Estimated by a model fitted to DFT

Within ML-predicted r2SCAN+rVV10, the MgPd(111)/BaF₂(111) interface (remark: this method failed a lab check: work of separation) is found to have a work per unit area to separate the interface into two free surfaces of 1.11 J/m^2. Within ML-predicted r2SCAN+rVV10, the Ag₃PS₄(100)/BaH₂(001) interface is found to have a work per unit area to separate the interface into two free surfaces of 1.12 J/m^2. the HfSi(210)/Ta₂Se(001) interface was studied in ML-predicted r2SCAN+rVV10, where its work per unit area to separate the interface into two free surfaces equals 0.64 J/m^2. the ZnIn₂Se₄(100)/BeTe(110) interface was studied in ML-predicted r2SCAN+rVV10, where its work per unit area to separate the interface into two free surfaces equals 0.43 J/m^2.